Machine-learning estimates, not calculations

When the Ir(001)/TiAl-terminated Ti3AlN(111) interface is calculated with ML-predicted r2SCAN+rVV10 (remark: this method has passed no lab check, and failed one on pairs that react), the work of separation W_sep is 6.53 J/m^2. When a BaSrTi2O6(110) [perovskite (100)]/SrTiN2(001) junction is calculated with ML-predicted r2SCAN+rVV10, the work of separation W_sep is 3.19 J/m^2. When I4/m Hf5Te4(110) on Fm-3m Cu(111) is calculated with ML-predicted r2SCAN+rVV10, the work of separation W_sep is 1.68 J/m^2. We ran ML-predicted r2SCAN+rVV10 on a Si(110)/Ga2AsP(112) [zincblende (110)] junction and found that its work of separation W_sep is 2.63 J/m^2. When a monoclinic Al2O3(100)/BaMoO4(001) junction is calculated with ML-predicted r2SCAN+rVV10, the work of separation W_sep is 0.83 J/m^2. When a ScSe(100)/LaMg3(100) junction is calculated with ML-predicted r2SCAN+rVV10, the work of separation W_sep is 1.08 J/m^2. We ran ML-predicted r2SCAN+rVV10 on P63/mmc WSe2(0001) on R-3 CaSnO3(10-14) and found that its work of separation W_sep is 0.38 J/m^2. When a V3Sn(100)/MgAu(110) junction is calculated with ML-predicted r2SCAN+rVV10, the work of separation W_sep is 2.14 J/m^2. When Im-3m W(110) on Pm-3m RbAu(100) is calculated with ML-predicted r2SCAN+rVV10 (remark: this method failed a lab check: work of separation), the work of separation W_sep is 1.63 J/m^2. When P-6m2 TaN(10-11) on Pnnm NiSb2(010) is calculated with ML-predicted r2SCAN+rVV10, the work of separation W_sep is 2.65 J/m^2. We ran ML-predicted r2SCAN+rVV10 on a TiB(210)/tetragonal GeO2(100) junction (remark: this method failed a lab check: work of separation) and found that its work of separation W_sep is 2.72 J/m^2. We ran ML-predicted r2SCAN+rVV10 on a ThTe(110)/Ni3P(110) junction and found that its work of separation W_sep is 2.43 J/m^2.